Ca2SrIn2As4 in C2/m was studied in ML-r²SCAN+rVV10, where its shear modulus μ equals 22.6 GPa.

tetragonal C₆Na₂Te₅Y₄ in I4mm was studied in ML-r²SCAN+rVV10, where its shear modulus μ equals 29.4 GPa.

Within ML-r2SCAN meta-GGA, La2ScPt7P3 in I-4m2 is found to have a shear modulus μ of 57 GPa.

Within ML-r2SCAN meta-GGA, tetragonal AgRbS in P4/nmm is found to have a shear modulus μ of 13.0 GPa.

Zn5Cr6B6N6O2 in I4mm was studied in ML-r2SCAN meta-GGA, where its shear modulus μ equals 119 GPa.

Within ML-r²SCAN+rVV10, tetragonal CuO₄TlZn₂ in I4̄2m is found to have a shear modulus μ of 28.0 GPa.

Within ML-r²SCAN+rVV10, trigonal Br₂I₄Sn₃ in P3̄m1 is found to have a shear modulus μ of 7.3 GPa.

Within ML-r2SCAN meta-GGA, monoclinic As₃FeSr₃ in C2/m is found to have a shear modulus μ of 26.0 GPa.

trigonal Ba₃N₈O₆P₆ in P3̄ was studied in ML-r²SCAN+rVV10, where its shear modulus μ equals 62 GPa.

Within ML-r²SCAN+rVV10, cubic AgBa₁₂Pt₅ in Fm3̄m is found to have a shear modulus μ of 7.7 GPa.

Within ML-r2SCAN meta-GGA, monoclinic CaMg₂Sr₆ in C2/m is found to have a shear modulus μ of 7.6 GPa.

Within ML-r2SCAN meta-GGA, TaNbCAs in P-6m2 is found to have a shear modulus μ of 138 GPa.

Within ML-r2SCAN meta-GGA, hexagonal BeBr₂Cl₂Li₂ in P6₃mc is found to have a shear modulus μ of 8.3 GPa.

Within ML-r2SCAN meta-GGA, Cs2CrSbCl6 in Fm-3m is found to have a shear modulus μ of 14.1 GPa.

Within ML-r2SCAN meta-GGA, rhombohedral Ca₃S₃SeSn in R3m is found to have a shear modulus μ of 33.3 GPa.

Yb3Pt4 in R-3 was studied in ML-r2SCAN meta-GGA, where its shear modulus μ equals 37.3 GPa.

Within ML-r²SCAN+U, triclinic Bi₂GaLiO₆ in P1 is found to have a shear modulus μ of 50 GPa.

orthorhombic FeMgPt in Cmcm was studied in ML-r2SCAN meta-GGA, where its shear modulus μ equals 53 GPa.

Within ML-r2SCAN meta-GGA, monoclinic Na₂O₁₁Ta₄ in Cc is found to have a shear modulus μ of 66 GPa.

Within ML-r²SCAN+rVV10, orthorhombic Mn₂S₃Si in C222 is found to have a shear modulus μ of 17.9 GPa.

Within ML-r2SCAN meta-GGA, cubic CLa₃Tl in Pm3̄m is found to have a shear modulus μ of 38.9 GPa.

Within ML-r2SCAN meta-GGA, triclinic PdRhTa₆ in P1 is found to have a shear modulus μ of 88 GPa.

monoclinic Ba₂O₅W in P2₁/c was studied in ML-r²SCAN+rVV10, where its shear modulus μ equals 38.0 GPa.

Ca6Zr15Ga8Sb3P2 in Cmc21 was studied in ML-r²SCAN+rVV10, where its shear modulus μ equals 50 GPa.